Learned estimates of DFT results for possibly hypothetical materials (not simulated directly).

ML-DFT-r2SCAN run on LiGeTaO5 (P21/c) finished: electronic dielectric constant = 3.68
ML-r²SCAN+rVV10 run on P63/mmc Ti2AlC(0001) on Ibam SiS2(100) (remark: this method failed a lab check) finished: work of interfacial separation = 2.88 J/m2
ML-DFT-r2SCAN run on Zr2HfSi2 (P4/mbm) finished: ρ(300 K) = 30.1 μΩ-cm
ML-r²SCAN+rVV10 run on P21/m ZrTe3(10-1) on Ia-3 AgSbF6(110) (remark: this method failed a lab check) finished: work of interfacial separation = 0.52 J/m2